Surrogate-model predictions

surrogate r2SCAN+rVV10 predicts that Be(0001) on Ba2PdF6(100) (remark: this method failed a lab check: work of separation) has an interface separation energy of 1.24 J/m².